Machine-learning estimates, not calculations

## P-31m Ta2N(10-10) on P-31c Ti3O(10-10)
surrogate r2SCAN+rVV10 results
work of separation: 5.83 J/m²

## Ta (110) [Im3̄m] on top of Ti (101̄0) [P6₃/mmc]
surrogate r2SCAN+rVV10 results
work of separation: 4.47 J/m²

## Mo₂GaC (0001) [P6₃/mmc] on top of As₂Te₃ (100) [C2/m]
surrogate r2SCAN+rVV10 results
remark: this method failed a lab check: work of separation
work of separation: 3.22 J/m²

## HoRh (110) [Pm3̄m] on top of K₂Te (110) [Fm3̄m]
surrogate r2SCAN+rVV10 results
remark: this method failed a lab check: work of separation
work of separation: 0.81 J/m²